| Formula | Method | Remark | Estimated gap without tail states [eV] |
|---|---|---|---|
| glassy As₁₅Ga₇₃Si₁₂ | ML-r²SCAN+D3 | a learned potential made the glass | 1.69 |